Estimated by a model fitted to DFT

## MgPd(111) (Pm3̄m) on lead selenide (111) (Fm3̄m)
surrogate r²SCAN+rVV10 results
remark: this method failed a lab check: work of separation
work of separation: 1.42 J/m²

## Co₂FeAl(111) (Fm3̄m) on Ca₃BN₃(110) (P4/mmm)
surrogate r²SCAN+rVV10 results
remark: this method failed a lab check: work of separation
work of separation: 2.34 J/m²